# Properties predicted by machine learning for real and hypothetical materials

Au₂ZnZrTe₂Se₂ (No. 42), T/K = 300; ML-r²SCAN; lattice thermal conductivity along the c axis: 0.5 W/m·K
MgZr3Ge2P2 (I4/mmm); ML-r²SCAN; mean atomic volume: 19 Å3/atom
S₂MgAg₆ (No. 164); ML-r²SCAN; interband ε2 at 3 eV: 6.8
NiGaV₄Se₈ (No. 216); ML-r²SCAN; mean phonon frequency: 180 cm-1
BaMn₂V₂O₈ (No. 148); ML-r²SCAN+U; C33: 87 GPa
Sc₂TiPd₄In (No. 105); ML-r²SCAN; reflectivity for light of wavelength 450 nm: 35 %
Y₂TiO₃(O₂)₂ (No. 19), antisite Y on the Ti sublattice; ML-r²SCAN with HSE06 band edges (remark: further charges may be stable); E_CBM - E(+1/0): 3.7 eV
CsRbNaLiSe₂ (No. 129), T/K = 300; ML-r²SCAN+rVV10; median velocity of the phonons responsible for heat conduction: 1.5 km s⁻¹
Ba₄V₂O₉ (No. 165); ML-r²SCAN; spacing of the two lowest CBs: 0.0 eV
SrCa₂Ga₃ (No. 166); ML-r²SCAN; interband ε2 at 1.25 eV: 24
BaPd₂GeSi (No. 9); ML-r²SCAN; interband ε2 at 1 eV: 25
Ba2AuAl (Cmcm); ML-r²SCAN; lowest plasma frequency ωp: 1.4 eV